Note: every value here is a machine-learned estimate of the named method's result; none was calculated or measured. Some random noise has been added.

For the interfacial segregation energy (energy at the preferred interface site, taking the semiconductor interior as zero) of an extra W atom between lattice sites at the interface of Ge(001) with an overlayer of NiAs2 (remark: an idealized interface), surrogate r2SCAN yields -3.1 eV.
Checked the surrogate HSE06 defect binding energy (pair and separate parts all uncharged, positive means bound) for the B_Y substitutional defect directly beside B occupying one Y site in bixbyite Y2O3 and got about 1.5 eV.
What does surrogate r2SCAN give for the segregation energy per dopant atom of an interstitial W atom at the interface of Ge(111) with an overlayer of Zr3Si2 (remark: an idealized interface)? about -2.9 eV.
The relaxed work of separation obtained with surrogate r2SCAN+rVV10 for CoAl(110) on γ-LiAlO2-type LiAlO2(100) with 1/4 ML of C between them (remark: this method failed a lab check: a work of adhesion's change between two substrates) is about 0.39 J/m2.
The surrogate HSE06 functional places the binding energy of the added interstitial for one O atom in an interstitial position trapped by a monovacancy with two Mg substituted in its first shell in Ge (Fd-3m) (remark: all defects neutral) at 2.8 eV.
